Estimated by a model fitted to DFT

According to estimated HSE06, the H_i defect and Sn on the Al sublattice on neighbouring sites in α-Al2O3 (R-3c) has a binding energy (positive if they attract) (Sn_Al(+1) + H_i(-1) → Sn_Al–H_i(0)) of 1.74 eV.